Estimates, from a fitted model

For each compound: ML-estimated Debye temperature [kelvins]; ML-estimated mean atomic volume [Å³]; ML-estimated bulk modulus B [GPa]; ML-estimated Young modulus [GPa]
LaPt0.82Si1.18 250, 21.9, 120, 95
MgCu3Ru4O12 [#204] 510, 9.97, 230, 203
Fe0.54Ni0.46 410, 11.50, 160, 181
CeNaSb2 200, 29.3, 42, 56
Fe0.02Mo0.98Te2 200, 24.9, 38, 69
Fe0.6Co0.4Bi2Se4 170, 25.5, 39, 44.8
CeCaTeO 240, 23.8, 61, 87
RbTa3Co [#221] 200, 22.9, 66, 84
Mn2Sb0.8Ge0.2 270, 16.75, 66, 86
Ni2PbO4 350, 11.21, 160, 138
HoFe2Sn2 270, 19.51, 80, 104
KZn0.92Cd0.08F3 420, 13.59, 75, 91
Pt0.29Rh0.71 420, 14.15, 270, 333
WGe 400, 15.15, 230, 294
Hg0.22Pd0.78Te2 190, 25.1, 66, 65
CoAlGe 450, 14.48, 130, 175
Na2Cd2Se3O12 310, 13.82, 47, 59
CeMo2Si2P 410, 17.00, 150, 231
ZrNbSi 420, 17.78, 150, 241
Cs0.99Rb0.01SCN 130, 26.3, 13, 12.3
SrP2Ir2 270, 18.57, 120, 125
Na0.56Al0.98Si1.44Ga0.014 410, 20.2, 57, 66
PrRe2SiC [#63] 330, 16.14, 180, 234
Bi0.7Sb0.3O0.96 210, 18.49, 65, 72